Calculated results with some random noise added

Within approximate HSE06 hybrid DFT, the B_Si–Si_N pair in beta-Si3N4 (P6_3/m) (remark: B_Si–Si_N(0) can rearrange into a lower defect; B_Si–Si_N can rearrange into a lower defect) is found to have a transition level above valence band (+1/0) of 2.03 eV.